Ba3Zn3Al in C2/m, (001) slab | ML-r2SCAN | surface energy 0.37 J/m2
FeNiB2 in P21/m, (012) surface | ML-r2SCAN | surface energy 2.05 J/m2